Estimated by a model fitted to DFT

* monoclinic HfO2, Nb on Hf's site next to Zr on Hf's site: estimated HSE06 (remark: shallow levels aren't counted) charge transition level (+1/0) below the conduction band minimum 1.94 eV
* SiC (P63mc), Mg migration by the interstitial mechanism, 4H, charge +2: estimated r2SCAN long-range migration barrier 2.39 eV